Surrogate-model predictions

BaBiO3 (111)/NaAlF4 (010) interface / ML-predicted r2SCAN+rVV10 / work of separation: 0.57 J/m^2
Fm-3m Co(100) on Pm-3m Ca3SnO(100) / ML-predicted r2SCAN+rVV10 (remark: this method failed a lab check: work of separation) / work of separation: 1.02 J/m^2
Mo5Ge3 (101)/monoclinic MoO2 (010) interface / ML-predicted r2SCAN+rVV10 / work of separation: 2.11 J/m^2
PdAs2 (100)/cubic CsPbBr3 (100) interface / ML-predicted r2SCAN+rVV10 (remark: this method failed a lab check: work of separation) / work of separation: 0.49 J/m^2
LaRh (001)/NaCl (100) interface / ML-predicted r2SCAN+rVV10 (remark: this method failed a lab check: work of separation) / work of separation: 0.43 J/m^2
BeSiN2 (100)/PbO (100) interface / ML-predicted r2SCAN+rVV10 / work of separation: 0.87 J/m^2
Er (10-10)/Mo3B2 (100) interface / ML-predicted r2SCAN+rVV10 / work of separation: 4.02 J/m^2
Sb (0001) on top of Y2Si2O7 (110) / ML-predicted r2SCAN+rVV10 (remark: this method failed a lab check: a work of adhesion's change between two substrates) / work of separation: 0.32 J/m^2
P63/mmc NiAs(10-11) on I4/mmm Li2CN2(101) / ML-predicted r2SCAN+rVV10 (remark: this method failed a lab check: work of separation) / work of separation: 0.72 J/m^2
Co(0001) on TaSi2(10−11) (C40 structure) / ML-predicted r2SCAN+rVV10 (remark: this method has passed no lab check, and failed one on pairs that react) / work of separation: 3.91 J/m^2
Ba (110) on top of β-gallia-structured Al2O3 (100) / ML-predicted r2SCAN+rVV10 (remark: this method failed a lab check: a work of adhesion's change between two substrates) / work of separation: 0.48 J/m^2
LiTl (110)/PrOCl (001) interface / ML-predicted r2SCAN+rVV10 (remark: this method failed a lab check: work of separation) / work of separation: 0.34 J/m^2
Ta (100)/BaGeO3 (001) interface / ML-predicted r2SCAN+rVV10 (remark: this method failed a lab check: work of separation) / work of separation: 1.37 J/m^2
DyH2 (111)/Mg3Nb6O11 (10-10) interface / ML-predicted r2SCAN+rVV10 (remark: this method failed a lab check: work of separation) / work of separation: 2.25 J/m^2
P6/mmm YGa2(10-11) on Pmmn Cu3Ge(001) / ML-predicted r2SCAN+rVV10 / work of separation: 2.23 J/m^2
FeAs2 (010)/BaZnO2 (0001) interface / ML-predicted r2SCAN+rVV10 / work of separation: 0.94 J/m^2
Im-3m W(110) on P63/mmc Zr2InN(0001) / ML-predicted r2SCAN+rVV10 / work of separation: 5.09 J/m^2
Ti3AlN (111)/ε-GaSe (0001) interface / ML-predicted r2SCAN+rVV10 (remark: this method failed a lab check: work of separation) / work of separation: 1.11 J/m^2
P63/mmc LaSeF(0001) on P63/mmc MoSe2(0001) / ML-predicted r2SCAN+rVV10 / work of separation: 0.28 J/m^2
Pt2Si3 (10-10)/CaMg2Sb2 (0001) interface / ML-predicted r2SCAN+rVV10 (remark: this method failed a lab check: work of separation) / work of separation: 0.99 J/m^2
Fm-3m Au(111) on Fm-3m La(100) / ML-predicted r2SCAN+rVV10 / work of separation: 3.07 J/m^2
W (110) on top of MoSi2 (110) / ML-predicted r2SCAN+rVV10 (remark: this method has passed no lab check, and failed one on pairs that react) / work of separation: 5.04 J/m^2
C2/m BaBiO3(10-1) on P-4m2 InGaAs2(100) [zincblende (110)] / ML-predicted r2SCAN+rVV10 / work of separation: 1.7 J/m^2
ThN (100)/TmMg (100) interface / ML-predicted r2SCAN+rVV10 / work of separation: 2.72 J/m^2